Predictions of a model fitted to DFT for possibly hypothetical materials (not calculations)

ML-r2SCAN meta-GGA run on O11Se4Tb2 in #15 (remark: 4f levels left out) finished: estimated energy band gap = 4.3 eV
ML-r2SCAN+U run on CaU(PO4)2 in Pnma finished: estimated energy band gap = 1.9 eV